Surrogate-model predictions

formula	space group	system	method	remark	result
w-aluminum nitride	-	manganese incorporated on the aluminum sublattice adjacent to an interstitial chromium atom	ML-predicted HSE	-	binding energy (positive if they attract) (Mn_Al(-1) + Cr_i(0) → Mn_Al–Cr_i(-1)) 0.81 eV
4H-SiC	P63mc	Si on C's site next to a vacancy of Si	ML-estimated HSE	shallow levels aren't counted	transition level above valence band (0/-1) 1.48 eV
tetragonal STO	I4/mcm	iodine incorporated on the oxygen sublattice adjacent to lanthanum incorporated on the strontium sublattice	ML-estimated HSE	shallow levels aren't counted	transition level above valence band (+4/+2) 0.67 eV
rutile tin dioxide	-	sulfur incorporated on the oxygen sublattice adjacent to silicon incorporated on the tin sublattice	ML-estimated HSE	shallow levels aren't counted	transition level above valence band (+4/+2) 1.15 eV
monoclinic zirconium dioxide	-	zinc incorporated on the zirconium sublattice adjacent to an interstitial nickel atom	surrogate HSE	-	binding energy (positive if they attract) (Zn_Zr(0) + Ni_i(+3) → Zn_Zr–Ni_i(+3)) 1.07 eV
monoclinic hafnia	-	arsenic incorporated on the oxygen sublattice adjacent to an interstitial nitrogen atom	estimated HSE	shallow levels aren't counted	transition level below conduction band (0/-2) 2.37 eV
wurtzite gallium nitride	P6$_{3}$mc	carbon incorporated on the nitrogen sublattice adjacent to an interstitial fluorine atom	ML-HSE	-	binding energy (positive if they attract) (C_N(+1) + F_i(+1) → C_N–F_i(+2)) 2.68 eV
β-gallium(III) oxide	-	cadmium incorporated on the gallium sublattice adjacent to interstitial oxygen	ML-HSE	-	binding energy (positive if they attract) (Cd_Ga(-1) + O_i(0) → Cd_Ga–O_i(-1)) 0.12 eV
gallium phosphide (GaP)	F-43m	Ta$_\text{i}$ migration, zinc-blende, q=+2	ML-predicted r²SCAN	-	migration barrier 1.69 eV
C	Fd-3m	S migration by the interstitial mechanism, diamond-cubic, charge -2	surrogate r²SCAN	-	migration barrier 3.44 eV
zinc selenide (ZnSe)	F-43m	Sn$_\text{i}$ migration, zinc-blende, q=+4	ML-r²SCAN	-	migration barrier 1.7 eV
alpha-calcium fluoride	-	nitrogen incorporated on the fluorine sublattice adjacent to scandium incorporated on the calcium sublattice	estimated HSE	shallow levels aren't counted	transition level below conduction band (+4/+3) 8 eV
β-silicon nitride	-	nitrogen vacancy defect adjacent to an interstitial lithium atom	ML-estimated HSE	shallow levels aren't counted	transition level above valence band (+2/0) 1.82 eV
cubic indium phosphide	F-43m	strontium incorporated on the indium sublattice adjacent to an interstitial carbon atom	surrogate HSE	-	binding energy (positive if they attract) (Fermi level at the conduction band's bottom) 0.33 eV
zircon-type ZrSiO$_{4}$	-	gallium incorporated on the silicon sublattice adjacent to an interstitial carbon atom	estimated HSE	shallow levels aren't counted	transition level above valence band (-1/-2) 5.03 eV
Si2N2O	Cmc21	B on Si's site next to P on O's site	ML-HSE	-	binding energy (positive if they attract) (between neutral defects) 2.23 eV
theta-aluminum oxide	C2/m	carbon incorporated on the oxygen sublattice adjacent to nitrogen incorporated on the oxygen sublattice	ML-predicted HSE	-	binding energy (positive if they attract) (C_O(0) + N_O(0) → C_O–N_O(0)) 1.83 eV
hexagonal boron nitride	-	beryllium incorporated on the boron sublattice adjacent to sulfur incorporated on the nitrogen sublattice	surrogate HSE	shallow levels aren't counted	transition level above valence band (+1/0) 0.13 eV
quartz (silica)	P3$_{2}$21	hafnium incorporated on the silicon sublattice adjacent to phosphorus incorporated on the oxygen sublattice	estimated HSE	-	binding energy (positive if they attract) (Hf_Si(0) + P_O(+1) → Hf_Si–P_O(+1)) 0.55 eV
InGaZnO4	P2/m	Ge on Ga's site next to interstitial Mn, an ordered alloy	ML-HSE	shallow levels aren't counted	transition level above valence band (+5/+4) 0.21 eV
tungsten disulfide (WS$_{2}$)	P6$_{3}$/mmc	Nb$_\text{i}$ migration, bulk 2H, q=+1	surrogate r²SCAN	-	migration barrier 1.49 eV
2H-tungsten diselenide	-	molybdenum incorporated on the tungsten sublattice adjacent to an interstitial sodium atom	ML-predicted HSE	-	binding energy (positive if they attract) (Mo_W(0) + Na_i(+1) → Mo_W–Na_i(+1)) -0.09 eV
zinc-blende gallium arsenide	F-43m	rhenium incorporated on the gallium sublattice adjacent to sulfur incorporated on the arsenic sublattice	ML-estimated HSE	-	binding energy (positive if they attract) (between neutral defects) 0.82 eV
AlAs	F-43m	C migration by the vacancy mechanism, zinc-blende, on As's site, paired with a vacancy of As, charge +2	surrogate HSE	-	migration barrier 2.39 eV